Formula  Symmetry  Method  Remark  Result
FeAuSe2  R-3  ML-r2SCAN+rVV10  -  mean electron effective mass 2.9 m_e
a-ZrO$_{2}$ with a largely disordered Zr$_{3}$Ni overlayer  -  ML-r2SCAN  a learned potential made the glass; this method failed a lab check  effective work function 3.62 eV